Surrogate-model predictions

## diamond-cubic Si in #227, Hf hopping between interstitial positions, charge state +4
estimated DFT (r2SCAN) results
migration barrier: 1.69 eV

## Si2N2O in #36, defect pair of Mn at an interstitial site and the N self-interstitial (Mn(i)–N(i))
ML-estimated hybrid DFT (HSE06) results
remark: shallow levels aren't counted
trap level Et − Ev (1-/0): 4.36 eV

## wurtzite ZnO in #186, defect pair of F on the O site and Co at an interstitial site (F(O)–Co(i))
ML-predicted hybrid DFT (HSE06) results
pair binding energy for EF at the VBM (energy cost of separating the pair): -1.32 eV

## β-Ga2O3 in #12, defect pair of F at an interstitial site and H at an interstitial site (F(i)–H(i))
estimated hybrid DFT (HSE06) results
pair binding energy for F(i)[1-] + H(i)[1+] ⇌ (F(i)-H(i))[0] (energy cost of separating the pair): 0.97 eV